Approximate values from a learned model for possibly hypothetical materials (not first-principles results)

Crystal  Symmetry  Case  Functional  Remark  Result
indium arsenide covered by a-La0.7Ga0.3O1.09N0.27  -  -  ML-r²SCAN with hybrid band edges  a learned potential made the glass; this method failed a lab check  conduction-band offset ΔEc (La0.7Ga0.3O1.09N0.27 relative to InAs) 2.65 eV
AlAs1−xSbx (x = 0.125)/Si1−xSnx (x = 0.125), (001) orientation, at the in-plane lattice constant of Si  -  -  ML-HSE06 + spin-orbit coupling  this method failed a lab check  hole barrier from AlAs0.875Sb0.125 into Si0.875Sn0.125 -0.31 eV
tetragonal RaVO2(PO4)  P4_2/mbc, tetragonal  (110) slab, from the bulk band edges  ML-HSE06  -  ionisation energy 7.74 eV
rhombohedral YCeSe2  R-3m, rhombohedral  (10-14) slab  ML-r2SCAN  -  vacuum work function 2.45 eV
tetragonal Ca2Ir3CuSn4  P-4m2, tetragonal  -  ML-r2SCAN  -  estimated VBM–CBM gap 0.00 eV
triclinic TiAl2WSe6O2  P1, triclinic  -  ML-HSE06  -  ε_inf 7.21
In0.875Al0.125As0.6875P0.3125/In0.5625Al0.4375As0.75Sb0.25 on GaSb(001)  -  -  ML-HSE06 + spin-orbit coupling  this method failed a lab check  electron barrier from In0.875Al0.125As0.6875P0.3125 into In0.5625Al0.4375As0.75Sb0.25 0.31 eV
yttrium dodecaboride (110) (Fm-3m) on a manganese selenide (100) (Fm-3m) substrate  -  -  ML-r²SCAN+rVV10  this method failed a lab check  W_sep 1.58 J m-2
monoclinic AgCrF4  P2_1/c, monoclinic  -  ML-r²SCAN+U and HSE06  -  ε_inf 2.70
double perovskite Ca2MgWO6  -  V_O migration, ion charge: -2, path: the easiest  ML-HSE06 on a learned potential's paths  -  diffusion barrier 1.31 eV
WRh3 on H-terminated diamond(111)  -  -  ML-r2SCAN  -  interface energy 1.40 J m-2
monoclinic AgCa2InSe4  Cm, monoclinic  -  ML-G0W0 with spin-orbit coupling  -  estimated VBM–CBM gap 1.14 eV
rhombohedral LaSrPd4Sn2  R-3m, rhombohedral  -  ML-r2SCAN  -  formation energy -0.76 eV/atom
ruthenium aluminide (110) in contact with orthorhombic perovskite-structured sodium tantalate (120)  -  -  ML-r²SCAN+rVV10 with HSE06 band edges  -  ΦBn 0.32 eV
orthorhombic SrLaBiO4  Imma, orthorhombic  -  ML-r2SCAN  -  average electron effective mass 0.79 m₀
ScPd6Fe4  P-6m2  -  ML-r2SCAN  without LO-TO splitting  highest Γ-point phonon frequency 266 cm⁻¹
cubic Ir  Fm-3m, cubic  Zn at infinite dilution  ML-r2SCAN  -  solution energy relative to the elemental solute -0.20 eV
fcc Rh  -  Pt at infinite dilution  ML-r2SCAN  -  solution energy relative to the elemental solute -0.08 eV
triclinic Mg2GaAg6Ru  P-1, triclinic  (110) slab  ML-r2SCAN  -  vacuum work function 4.03 eV
boron phosphide (001) contacted by Ti2Ga  -  -  ML-r2SCAN  -  interface energy 0.88 J m-2
amorphous SiO2/HfO2 with an oxide layer of 75% B and 25% Nb  -  -  ML-r2SCAN  a learned potential made the glass; this method failed a lab check; the HfO2 is largely crystalline  threshold voltage shift -0.137 V
silicon(110) contacted by ZrBi, with Sc segregated at the interface  -  -  ML-r²SCAN with HSE06 band edges  this method failed a lab check  ΦBn 0.28 eV
SrAl2Te4  Cccm  (102) surface  ML-r²SCAN+rVV10  -  surface energy per unit area 0.37 J m-2
melt-quenched amorphous GeSiTeSe (atomic ratio Ge:Si:Te:Se = 13:43:33:11)  -  -  ML-r²SCAN+rVV10  a learned potential made the glass  elastic modulus 35.9 GPa
monoclinic BaLaFeRuO6  Pc, monoclinic  -  ML-r²SCAN+U  -  effective mass of a hole (m*h) 3.9 m₀
hexagonal Ta2Zn3Ge  P6_3/mmc, hexagonal  -  ML-r2SCAN  -  formation energy -0.17 eV/atom
orthorhombic Ca6PtZn5  Cmmm, orthorhombic  -  ML-r2SCAN  -  formation energy -0.36 eV/atom
orthorhombic CaYAgTe3  Pnma, orthorhombic  tellurium on the calcium site  ML-HSE06  further charges may be stable  charge-state transition level (0/−1) referenced to the VBM 0.87 eV
tetragonal GdBe3As3  I4mm, tetragonal  (112) slab  ML-r²SCAN+rVV10  -  ionisation energy 4.57 eV
tetragonal CaMg2Cr9Ga3S21  P4mm, tetragonal  -  ML-r2SCAN  -  ε∞ (r2SCAN) 7.72
scheelite-type CaSeO4  -  nitrogen atom occupying an oxygen lattice site  ML-r²SCAN with HSE06 band edges  further charges may be stable  charge-state transition level (+1/0) referenced to the VBM 2.37 eV
triclinic Ta2O5  P-1, triclinic  -  ML-r2SCAN  -  effective mass of a hole (m*h) 3.3 m₀